Estimates, from a fitted model

Table. ML-estimated Debye temperature θ_D [K].
Ba0.42Ni4Sb10Sn2 | 250
intermetallic Gd0.08Y0.92MgPt (P-62m) | 220
niobium antimonide (NbSb) | 340
intermetallic MnW | 370
intermetallic Y7Hf3 | 230
magnesium rhodium sulfide (Mg2Rh3S2) | 340
Fe0.81Co0.19Sb2Te4 | 160
ytterbium palladium silicide (YbPdSi) | 240
sodium manganese mercury oxide (NaMnHg3O3) | 180
palladium iridium chloride (Pd2Ir2Cl7) | 150
tin chloride (SnCl4) | 130
erbium aluminum boride (ErAl4B) | 450
europium rhodium aluminum germanide (EuRhAl4Ge2) | 340
NaAlTe2S6 | 200
Co6Mo5.85W0.15C | 480
MoTe1.9Se0.1 | 210
intermetallic Er3Pt | 160
Yb9Si5Ni3 (P-62m) | 230
intermetallic Ta0.25Be12Nb0.75 | 930
intermetallic Ca3Ir | 220
vanadium iridium boride (VIr2B2) (Cc) | 310
intermetallic Zn8Ni5 | 380
intermetallic EuMn2Bi2 (I4/mmm) | 170
CoP2Pd3 | 270
indium nickel platinum sulfide (In2NiPtS5) | 250
MgAlGe | 330
intermetallic La5Ga3Au | 180
intermetallic Ho5Sn4Pd2 (Pbam) | 250
VFePd6 | 320
barium cadmium antimonide (BaCdSb2) (Pnma) | 190
strontium cadmium antimonide (Sr2CdSb2) | 210
praseodymium cobalt phosphide (PrCoP) | 330